Rough figures, taken from calculations and perturbed at random

Formula & Symmetry & System & Theory & Remark & Result \\
\hline
baddeleyite-type HfO$_2$ & - & complex of a Ti-on-Hf substitution and an interstitial N atom & approximate HSE & Ti_Hf–N_i(-3) can rearrange into a lower defect; Ti_Hf–N_i can rearrange into a lower defect; N_i(-3) can rearrange into a lower defect; the host may rearrange around N_i(-3); N_i can rearrange into a lower defect & binding energy (positive if they attract) (Ti_Hf(0) + N_i(-3) → Ti_Hf–N_i(-3)) 0.78 eV \\
HfZrO4 & Pc & Sc on Hf's site next to Ta on Hf's site, an ordered alloy & approximate HSE & - & binding energy (positive if they attract) (Sc_Hf(-1) + Ta_Hf(+1) → Sc_Hf–Ta_Hf(0)) -0.12 eV \\
corundum (Al$_2$O$_3$) & - & interstitial O & approximate HSE & - & transition level above valence band (0/-2) 3.66 eV \\